Estimates from a network trained on simulations for known or invented materials (not first-principles results):

## NaSbO3/NaTaO3 on SrGeO3(001)
an ML model of a dielectric-dependent hybrid + spin-orbit coupling results
remark: this method failed a lab check
VBO (NaSbO3 − NaTaO3): -0.53 eV

## TaNbCoNi2 (I4/mmm)
ML-r2SCAN results
heat of formation: -0.19 eV/atom

## orthorhombic Mg3Zn13 (Amm2, No. 38)
ML-r2SCAN results
heat of formation: -0.03 eV/atom

## cubic MgAl2O4(110) on a cubic InAs(100) substrate
ML-r²SCAN+rVV10 results
remark: this method failed a lab check
ideal work of separation: 0.91 J m-2

## film of tetragonal TiAl(101) on zinc-blende AlSb(100)
ML-r²SCAN+rVV10 with HSE06 band edges results
remark: this method failed a lab check
n-type barrier height: 1.09 eV

## Si10H8Cl4O6Cd (C2/c), H vacancy
ML-r²SCAN+rVV10 with HSE06 band edges results
remark: further charges may be stable
(0/-) thermodynamic transition level above the valence band edge: 2.89 eV

## rhombohedral Ge4STe3 (R-3m, No. 166)
ML-r²SCAN and r²SCAN+rVV10 results
ε(0): 97

## Ru(0001)/ML MoSi2N4 contact
ML-r²SCAN+rVV10 results
work of separation without relaxation: 0.50 J m-2

## SiO2/HfO2 (amorphous, oxide dipole layer with Rb/Sc = 75/25)
ML-r2SCAN results
remark: a learned potential made the glass; this method failed a lab check; the HfO2 is largely crystalline
ΔVth: -1.669 V

## monoclinic ScZn6Zr3 (P2_1/m, No. 11)
ML-r2SCAN results
compression modulus: 100 GPa

## monoclinic Bi2Se3O10(110)/tetragonal La2O2Te(101) heterostructure
ML-r²SCAN+rVV10 with HSE06 band edges results
VBO (Bi2Se3O10 − La2O2Te): -3.13 eV

## (112)-oriented tetragonal CoP2S6 surface (P4_2/m, No. 84), from the bulk band edges
ML-HSE06 results
ionization potential (IP): 6.62 eV

## tetragonal O4TiZn2, substitutional vanadium impurity at the titanium site, in the growth regime where the defect forms most readily
ML-r²SCAN with HSE06 band edges results
remark: further charges may be stable
E_form (EF at midgap): -0.02 eV

## monoclinic GeO4SSm2 (C2/m, No. 12)
ML-r2SCAN results
high-frequency relative permittivity: 4.58

## amorphous 56.1SrO-22.3Na2O-21.6Al2O3 (mol%)
ML-r²SCAN with HSE06's shift results
remark: a learned potential made the glass; this method failed a lab check
predicted Tauc-plot optical bandgap: 4.21 eV

## Ca solute in Ta at 600 K
ML-r2SCAN results
ΔG_seg (bulk → GB): -1.18 eV